Estimates, from a fitted model

Columns: ML-estimated modulus of compression [GPa]; ML-estimated volume per atom [Å³ per atom]; ML-estimated Debye temperature θ_D [K]; ML-estimated formation enthalpy [eV/atom]
Zn₀.₉₇Be₀.₀₃Te is 51 27.9 228 -0.59
ScB₆ (scandium hexaboride) is 170 9.16 813 -0.41
Sc₃ZrFe₈ is 130 14.50 424 -0.25
Sn7Ni3 is 100 19.75 265 -0.22
Rb₃O₆₀ is 10 14.77 209 -0.09
BaSbO₄ is 79 15.65 336 -2.2
Rb₂LiYbMo₃O₁₂ is 43 16.81 287 -2.5
Hf₀.₂W₀.₈B is 320 10.70 549 -0.55
NH₄V₄O₆I is 72 11.39 382 -1.7
Ge₀.₈Co₆.₂₆Rh₀.₀₆W₀.₈₈ (Pm3̄m, #221) is 210 11.63 416 -0.06
RhCr2 is 210 12.84 441 -0.05
YbBe₂Sb₂ is 59 21.5 260 -0.45
Ba₀.₉₂Ni₄Sb₃.₂Sn₈.₈ is 80 22.7 259 -0.33
CePt3S6Sc is 90 19.35 258 -1.2
Ta3.8Pb0.2 is 200 18.36 252 -0.03
CuIr₂S₆ is 110 16.87 313 -0.43
IrB₂ (iridium diboride) is 310 9.13 423 -0.17
LiMgAl₂In₃F₁₈ is 51 12.65 387 -3.2
Hf₀.₅₈Ti₁.₄₂O₄ is 180 10.91 561 -3.4
HoTi₂ is 72 21.6 253 -0.04
CrTeBr is 20 26.4 194 -0.67
CsInS₂O₆ is 27 16.97 246 -1.7
K₀.₀₃Na₀.₉₇BSi₃O₈ is 71 11.40 618 -3.0
CrAs₂ (chromium diarsenide) (I4/mcm, #140) is 120 15.88 426 -0.20